hexagonal Y5Si3 [P63/mcm, #193], (11-22) surface plane by ML-RPBE => adsorption energy of N by RPBE -2.13 eV
monoclinic Ti2Nb4VN4 [Cm, #8], (31-3) surface plane by an ML model of the study of adsorption in HSE06 (starting from r²SCAN's structures) => adsorption energy of H by HSE06 -1.15 eV